| Crystal | Space group | System | Functional | Result |
|---|---|---|---|---|
| monoclinic Rb<sub>4</sub>CuAuP<sub>2</sub> | C2/m | - | ML-r2SCAN+rVV10 | E<sub>f</sub> -0.47 eV per atom |
| TaNi4B2 | Cmmm | (201) surface | ML-RPBE | energy of nitrogen adsorption with the revised Perdew–Burke–Ernzerhof (RPBE) functional -1.01 eV |